These calculated values have been blurred a little, so none is exact.

For R-3c Al2O3(0001) on P-3m1 BaMg2Bi2(0001), we find the approximate r2SCAN+rVV10 with HSE06 band edges CBO (film − the substrate) to be 1.7 eV.
The approximate r2SCAN+rVV10 with HSE06 band edges data give the CBO (film − the substrate) for the phosphorus(010)/InGaO3(10-12) heterojunction as 1.12 eV.
Going by approximate r2SCAN+rVV10 with HSE06 band edges, the CBO (film − the substrate) for Amm2 BaTiO3(010) on P-4m2 AlInP2(100) [zincblende (110)] should be about -2.39 eV.
With exchange and correlation described by approximate r2SCAN+rVV10 with HSE06 band edges, the CBO (film − the substrate) for the cadmium diphosphide (100)/t-ZrO2(100) heterojunction is about -1.00 eV.
[approximate r2SCAN+rVV10 with HSE06 band edges] The CBO (film − the substrate) for the tungsten trioxide (001)/tin monoxide (001) heterojunction is -0.56 eV.
Evaluating the CBO (film − the substrate) for the barium chloride (100)/cubic cadmium selenide (110) heterojunction with approximate r2SCAN+rVV10 with HSE06 band edges gives 2.76 eV.
When R-3 MgTiO3(10-14) on Pm-3m SrZrO3(110) is treated with approximate r2SCAN+rVV10 with HSE06 band edges, the CBO (film − the substrate) is about -0.45 eV.
The approximate r2SCAN+rVV10 with HSE06 band edges result for the CBO (film − the substrate) of the lanthanum disilicate (011)/gallium phosphide (110) heterojunction is about 2.47 eV.
Estimated CBO (film − the substrate) for the hafnium diselenide (0001)/rhombohedral molybdenum disulfide (0001) heterojunction (approximate r2SCAN+rVV10 with HSE06 band edges): about -0.37 eV.
Within approximate r2SCAN+rVV10 with HSE06 band edges, the CBO (film − the substrate) for the InGaN2(100) [wurtzite (11-20)]/silicon triboride (110) heterojunction comes to -1.27 eV.
